the BiMg4CaSrSb3(001) surface [Cm] (from the bulk band edges) was studied in ML-HSE06, where its ionisation energy equals 3.51 eV.

The (010) surface of K2U2Bi2S3O19 [Pm] (from the bulk band edges) was studied in ML-r2SCAN, where its ionisation energy equals 7.35 eV.

Within ML-HSE06, the (11-23) surface of Cs4CaBr6 [R-3c] (from the bulk band edges) is found to have an ionisation energy of 6.43 eV.

The (010) surface of K2Se3 [Cmc21] (from the bulk band edges) was studied in ML-r²SCAN+rVV10, where its ionisation energy equals 4.06 eV.

the Nb2CaBaO7(101) surface [Pnma] (from the bulk band edges) was studied in ML-r2SCAN, where its ionisation energy equals 6.20 eV.

the NbMg7Si2N9(011) surface [P2_1/m] (from the bulk band edges) was studied in ML-HSE06, where its ionisation energy equals 4.59 eV.

Within ML-r²SCAN+rVV10, the (11-20) surface of AcCl3 [P63/m] (from the bulk band edges) is found to have an ionisation energy of 8.26 eV.

Within ML-r2SCAN, the Si(331) surface [Fd-3m] (from the bulk band edges) is found to have an ionisation energy of 5.17 eV.

Within ML-r²SCAN+U, the CdLi2GeO4(100) surface [Pc] (from the bulk band edges) is found to have an ionisation energy of 6.77 eV.

Within ML-HSE06, the (100) surface of CaPdF4 [I4/mcm] (from the bulk band edges) is found to have an ionisation energy of 8.12 eV.

Within ML-r²SCAN+U, the Ti2MnBeO6(110) surface [C2/c] (from the bulk band edges) is found to have an ionisation energy of 5.97 eV.

The (110) surface of SbO(AsO4) [C2/c] (from the bulk band edges) was studied in ML-r2SCAN, where its ionisation energy equals 10.35 eV.